Surrogate-model predictions

ML-estimated r2SCAN+rVV10 run on GaGeTe(0001) (R3̄m) on a BaO₂H₂(001) (P2₁/c) substrate finished: work of separation = 0.28 J/m²
ML-estimated r2SCAN+rVV10 run on GeO₂(100) (P4₂/mnm) on an YF₃(010) (Pnma) substrate finished: work of separation = 0.37 J/m²
ML-estimated r2SCAN+rVV10 run on TmMg(110) (Pm3̄m) on a Cu₂WS₄(001) (I4̄2m) substrate (remark: this method failed a lab check: work of separation) finished: work of separation = 1.52 J/m²
ML-estimated r2SCAN+rVV10 run on SrNbO₃(100) (Pnma) on a Cs₂O(101̄4) (R3̄m) substrate (remark: this method failed a lab check: work of separation) finished: work of separation = 0.87 J/m²
ML-estimated r2SCAN+rVV10 run on VIr₃(100) (Pm3̄m) on a LaRu₂(110) (Fd3̄m) substrate finished: work of separation = 4.96 J/m²
ML-estimated r2SCAN+rVV10 run on Pm-3m LaZn(110) on I4/mmm Sr4P2O(001) (remark: this method failed a lab check: work of separation) finished: work of separation = 0.98 J/m²
ML-estimated r2SCAN+rVV10 run on In(101) (I4/mmm) on an AlInAs₂(100) (P4̄m2) [zincblende (110)] substrate (remark: this method failed a lab check: work of separation) finished: work of separation = 0.78 J/m²
ML-estimated r2SCAN+rVV10 run on Co₂B(110) (I4/mcm) on an AuBr(001) (P4₂/ncm) substrate (remark: this method failed a lab check: work of separation) finished: work of separation = 0.98 J/m²
ML-estimated r2SCAN+rVV10 run on Tl(0001)/baddeleyite-structured ZrO₂(111) stack (remark: this method failed a lab check: a work of adhesion's change between two substrates) finished: work of separation = 0.46 J/m²
ML-estimated r2SCAN+rVV10 run on W(110)/Re-terminated ReB₂(0001) stack (remark: this method has passed no lab check, and failed one on pairs that react) finished: work of separation = 6.91 J/m²
ML-estimated r2SCAN+rVV10 run on Bi₂MgO₆(110) (P4₂/mnm) on a ZnAl₂S₄(110) (Fd3̄m) substrate finished: work of separation = 1.58 J/m²
ML-estimated r2SCAN+rVV10 run on V₆C₅(0001) (P3₁12) on a MgBr₂(0001) (P3̄m1) substrate (remark: this method failed a lab check: work of separation) finished: work of separation = 0.2 J/m²
ML-estimated r2SCAN+rVV10 run on Rb₂PtC₂(101̄0) (P3̄m1) on a NaNO₃(101̄4) (R3̄c) substrate finished: work of separation = 0.37 J/m²
ML-estimated r2SCAN+rVV10 run on Sb₂Te(0001) (P3̄m1) on an YTaO₄(010) (P2/c) substrate (remark: this method failed a lab check: work of separation) finished: work of separation = 0.35 J/m²
ML-estimated r2SCAN+rVV10 run on Ti₃Al(0001) (P6₃/mmc) on a Pd₂Si(0001) (P6̄2m) substrate finished: work of separation = 3.8 J/m²
ML-estimated r2SCAN+rVV10 run on Dy(0001) (P6₃/mmc) on a ThNiSn(110) (F4̄3m) substrate (remark: this method failed a lab check: work of separation) finished: work of separation = 2.46 J/m²
ML-estimated r2SCAN+rVV10 run on ZrSi₂(021) (Cmcm) on a KLaS₂(0001) (R3̄m) substrate (remark: this method failed a lab check: work of separation) finished: work of separation = 0.34 J/m²
ML-estimated r2SCAN+rVV10 run on Ce(111) on AlF3(11−20) (rhombohedral trifluoride structure) (remark: this method failed a lab check: a work of adhesion's change between two substrates) finished: work of separation = 0.93 J/m²
ML-estimated r2SCAN+rVV10 run on ZnTiO₃(0001) (R3̄) on a BN(0001) (P6₃/mmc) substrate finished: work of separation = 0.55 J/m²
ML-estimated r2SCAN+rVV10 run on YPt₂(111) (Fd3̄m) on an InI(001) (Cmcm) substrate (remark: this method failed a lab check: work of separation) finished: work of separation = 1.59 J/m²
ML-estimated r2SCAN+rVV10 run on YB₂(101̄1) (P6/mmm) on a SrHg(111) (Pm3̄m) substrate finished: work of separation = 1.69 J/m²
ML-estimated r2SCAN+rVV10 run on Ni₃P(110) (I4̄) on a Ti₆O(0001) (P3̄1c) substrate finished: work of separation = 4.38 J/m²
ML-estimated r2SCAN+rVV10 run on NbB(001) (Cmcm) on an YH₂(110) (Fm3̄m) substrate finished: work of separation = 2.25 J/m²
ML-estimated r2SCAN+rVV10 run on Tl(0001)/zinc blende-structured BN(110) stack (remark: this method failed its lab check) finished: work of separation = 0.74 J/m²